According to ML-r2SCAN+rVV10, the MoSi2(110)/MoTe2 monolayer junction has a Wad (unrelaxed) of 0.92 J m-2.
At the ML-r2SCAN+rVV10 level, the HfTe2/SnSe monolayer junction shows a Wad (unrelaxed) of 0.33 J m-2.
At the ML-r2SCAN+rVV10 level, monolayer PdSe2 on MoSi2(110) shows a Wad (unrelaxed) of 2.11 J m-2.
According to ML-r2SCAN+rVV10, the Pt3Sn(111)/h-BN monolayer junction has a Wad (unrelaxed) of 0.42 J m-2.
At the ML-r2SCAN+rVV10 level, the NiSi2(111)/MoTe2 monolayer junction shows a Wad (unrelaxed) of 0.44 J m-2.
According to ML-r2SCAN+rVV10, the Sb(01-12)/ZrSe2 monolayer junction has a Wad (unrelaxed) of 0.36 J m-2.
According to ML-r2SCAN+rVV10, the Ni(100)/BiOCl monolayer junction has a Wad (unrelaxed) of 0.72 J m-2.
According to ML-r2SCAN+rVV10, the Nb2CS2/MoSSe monolayer (Se side down) junction has a Wad (unrelaxed) of 0.36 J m-2.
At the ML-r2SCAN+rVV10 level, the TiN(100)/α-In2Se3 monolayer (tetrahedral In down) junction shows a Wad (unrelaxed) of 0.57 J m-2.
At the ML-r2SCAN+rVV10 level, monolayer ZrSe3 on AuIn2(111) shows a Wad (unrelaxed) of 0.88 J m-2.
At the ML-r2SCAN+rVV10 level, the ZrSiS/MoSSe monolayer (Se side down) junction shows a Wad (unrelaxed) of 0.30 J m-2.
At the ML-r2SCAN+rVV10 level, the TaC(100)/GaTe monolayer junction shows a Wad (unrelaxed) of 0.56 J m-2.
At the ML-r2SCAN+rVV10 level, the Cr(100)/BiOBr monolayer junction shows a Wad (unrelaxed) of 1.18 J m-2.
At the ML-r2SCAN+rVV10 level, the NbS2/SnSe monolayer junction shows a Wad (unrelaxed) of 0.49 J m-2.
According to ML-r2SCAN+rVV10, the Rh(111)/InSe monolayer junction has a Wad (unrelaxed) of 1.19 J m-2.
According to ML-r2SCAN+rVV10, the Al(100)/MoSSe monolayer (S side down) junction has a Wad (unrelaxed) of 0.49 J m-2.
At the ML-r2SCAN+rVV10 level, the Ir(100)/h-BN monolayer junction shows a Wad (unrelaxed) of 0.50 J m-2.
At the ML-r2SCAN+rVV10 level, the Au(110)/SnSe2 monolayer junction shows a Wad (unrelaxed) of 0.99 J m-2.
According to ML-r2SCAN+rVV10, the Re(10-10)/PdSe2 monolayer junction has a Wad (unrelaxed) of 5.24 J m-2.
According to ML-r2SCAN+rVV10, monolayer GaS on Pb(111) has a Wad (unrelaxed) of 0.30 J m-2.
At the ML-r2SCAN+rVV10 level, the Ti(11-20)/WSe2 monolayer junction shows a Wad (unrelaxed) of 1.73 J m-2.
According to ML-r2SCAN+rVV10, the Ru(10-11)/Bi2Se3 monolayer junction has a Wad (unrelaxed) of 4.14 J m-2.
At the ML-r2SCAN+rVV10 level, the Sn(100)/GeSe monolayer junction shows a Wad (unrelaxed) of 0.52 J m-2.
At the ML-r2SCAN+rVV10 level, monolayer MoSe2 on Mg(0001) shows a Wad (unrelaxed) of 0.50 J m-2.